Estimates, from a fitted model

ML-estimated bandgap [electron-volts]
Rb2S3Sn: 2.89
MnKAsO4: 3.45
Sn6Na6GeTe13: 0.71
ZnKN: 1.34
Cs2K0.2Na0.8BiCl6: 3.31
O17Te2W3Zn4: 3.94
RbHS0.95O0.05: 4.09
K2AgSb0.91Bi0.09Br6: 2.20
Mo2Zn4PClO12: 3.70
YTe0.75Se0.25Br: 2.00
Eu4Ge3Te6O6: 0.98
Cu2Tl9O7: 1.16
Ce0.99Pr0.01Cd3P3: 0.71
Ga2K3As3: 1.20
Cu3NbS3.45As0.55 (No. 215): 2.30
Bi2Sb2PdSe7: 0.63